Task: estimate the ML-r²SCAN with HSE06 band edges result for H in an interstitial position in N1 Nb1 O1 [P21/c] (in the growth that favours it most) (remark: further charges may be stable).
Answer: formation energy with Fermi level in mid gap 0.55 eV

Task: estimate the ML-r²SCAN with HSE06 band edges result for the S vacancy in Cs1 S5 Se4 [P-1] (in the growth that favours it most) (remark: further charges may be stable).
Answer: formation energy with Fermi level in mid gap 0.32 eV

Q: What does an ML model of the study of a defect (r²SCAN+rVV10, against HSE06's band edges, with one trapped carrier's self-interaction removed) give for Sb incorporated on the Sn sublattice in F2 O1 Sn1 [Amm2] (remark: further charges may be stable)?
A: The defect's formation energy in mid-gap, under the growth that favours it is -0.77 eV.

Q: What does ML-r²SCAN+rVV10 with HSE06 band edges give for Fe on In's site in InAlAs2 [P-4m2] (in the growth that favours it most) (remark: further charges may be stable)?
A: The formation energy with Fermi level in mid gap is 1.01 eV.

Q: What does ML-r²SCAN with HSE06 band edges give for interstitial Hf in CaAg2Se2 [P-3m1] (in the growth that favours it most) (remark: further charges may be stable)?
A: The formation energy with Fermi level in mid gap is 3.28 eV.

Task: estimate the ML model of the study of a defect (r²SCAN, against HSE06's band edges) result for Mg incorporated on the Bi sublattice in Bi2 O9 Sr1 Ta2 [Cmc21] (remark: further charges may be stable).
Answer: defect's formation energy in mid-gap, under the growth that favours it 1.31 eV

Task: estimate the ML-r²SCAN with HSE06 band edges result for the Ti vacancy in Ba1 O10 Sb2 Si1 Ti1 [P212121] (in the growth that favours it most) (remark: further charges may be stable).
Answer: formation energy with Fermi level in mid gap 6.25 eV

Task: estimate the ML model of the study of a defect (r²SCAN, against HSE06's band edges, with one trapped carrier's self-interaction removed) result for interstitial Sr in Ca2Ge7O16 [P-4b2] (remark: further charges may be stable).
Answer: defect's formation energy in mid-gap, under the growth that favours it -0.72 eV